Machine-learning estimates for materials that may not exist

Within ML-r2SCAN, TiNb6Mo2 (space group C2/m) is found to have a plasma frequency of 5.35 eV.

CeAsSe (space group Pnma) was studied in ML-r2SCAN, where its plasma frequency equals 0.81 eV.

KSm63 (space group No. 146) was studied in ML-r2SCAN, where its plasma frequency equals 1.34 eV.

Within ML-r2SCAN, Ag2Au6Si (space group No. 189) is found to have a plasma frequency of 5.99 eV.